| formula | symmetry | theory | estimated band gap [eV] |
|---|---|---|---|
| tetragonal Sr<sub>5</sub>MgZn<sub>2</sub> intermetallic | I4/mcm, no. 140 | ML-r2SCAN | 0.0 |